All values below are estimates from a machine-learned model of what the named method would give, not calculations or measurements. Some random noise has been added.

For an interface holding 9.6e14 atoms/cm² of N between RuAl(110) and SrHfO3(001) (orthorhombic perovskite structure) (remark: this method failed a lab check: a work of adhesion's change between two substrates), the estimated r2SCAN+rVV10 relaxed work of separation (cost per unit area of detaching the film, with the impurity on the more favourable face) is about 1.4 J/m2.
Entry for the In(101)/rock salt-type VC(110) boundary decorated with N at 13.8 atoms per nm² (remark: not checked against measurements): estimated r2SCAN work of separation after relaxation = about 1.04 J/m².
If estimated r2SCAN is used for Sc-ended ScB2(11-21) (aluminium diboride structure) coated with NiAl(110), with 0.64 ML of B at the boundary (remark: not checked against measurements), the resulting relaxed separation work is 3.29 J/m2.
Estimated r2SCAN | an interface holding N at a dose of 5.7e14 cm^-2 between Co(0001) and rock salt-type TiC(110) (remark: not checked against measurements) | relaxed separation work (lower of the values for leaving the impurity on the film or on the substrate) | about 3.96 J/m2
For the relaxed work of separation (cost per unit area of detaching the film, with the impurity on the more favourable face) of Y(0001) deposited over 6.5 atoms/nm² of P on Mo-ended Mo2B(001) (CuAl2 structure) (remark: this method has passed no lab check, and failed one on pairs that react), estimated r2SCAN+rVV10 yields 2.8 J/m².
For the Rh(001)-on-scheelite-type BaWO4(001) interface carrying B at 11.1 atoms per nm² (remark: not checked against measurements), we find the estimated r2SCAN relaxed work of separation (impurity left on the energetically preferred surface) to be about 0.6 J/m2.
In the estimated r2SCAN+rVV10 description of Mg(0001) in contact with B-ended aluminium diboride-type ScB2(11-21) across an interface containing O at 4.0 atoms per nm² (remark: this method has passed no lab check, and failed one on pairs that react), the film-substrate work of separation (including relaxation, with the impurity remaining on the surface where it is more stable) is 2.7 J/m².
The value we adopt for the estimated r2SCAN relaxed adhesion energy (work per area to split the interface, minimized over which surface keeps the impurity) of the interface between Au(001) and Ru-ended caesium chloride-type RuSi(111) containing O at a coverage of 1/4 ML (remark: not checked against measurements) is 1.3 J/m2.
[estimated r2SCAN] The relaxed work of separation for the Au(111)/B-ended ReB2(0001) (rhenium diboride structure) boundary decorated with 13.8 atoms/nm² of N (remark: not checked against measurements) is 0.0 J/m².
The estimated r2SCAN+rVV10 result for the relaxed adhesion energy (work per area to split the interface, minimized over which surface keeps the impurity) of Bi(0001) on ZrO2(001) (baddeleyite structure) with 12.1 N atoms per square nanometre between them (remark: this method failed a lab check: a work of adhesion's change between two substrates) is about 0.3 J/m2.
Estimated r2SCAN+rVV10 predicts the impurity-modified work of separation for an overlayer of CuAu(101) on 4H-type SiC(11-20) with an amount of N equivalent to 0.81 ML at the buried interface (remark: this method failed its lab check) to be 1.2 J/m2.
We report the estimated r2SCAN relaxed work of separation for an overlayer of NiAl(110) on CrB-type TaB(111) with an amount of O equivalent to 0.80 ML at the buried interface (remark: not checked against measurements) as 1.09 J/m².
Method: estimated r2SCAN; property: relaxed work of separation; structure: CeO2(111) (fluorite structure) covered first with 5.2 atoms of C per square nanometre and then with Sn(100) (remark: not checked against measurements); value: 0.4 J/m².
Evaluating the work of separation for the K(110)/LaAlO3(11-20) (rhombohedral perovskite structure) junction incorporating 8.2 atoms/nm² of Cl (remark: this method failed a lab check: a work of adhesion's change between two substrates) with estimated r2SCAN+rVV10 gives 0.5 J/m2.
Evaluating the relaxed adhesion energy (work per area to split the interface, minimized over which surface keeps the impurity) for Au(111) on Re-ended ReB2(0001) (rhenium diboride structure) with 5.9 atoms of S per square nanometre between them (remark: this method has passed no lab check, and failed one on pairs that react) with estimated r2SCAN+rVV10 gives 0.7 J/m2.
